Crystal  Space group  System  Functional  Remark  Formation energy with Fermi level in mid gap [eV]
Cd1 Hg2 S4 Zn1  I-42m  fluorine-for-sulfur substitution (F_S), in the growth that favours it most  ML-r2SCAN with HSE06 band edges  further charges may be stable  0.55
Ba2 Bi1 Mg1 Sb1  Cmc21  interstitial hydrogen atom (H_i), in the growth that favours it most  ML-r2SCAN+rVV10 with HSE06 band edges  further charges may be stable  1.12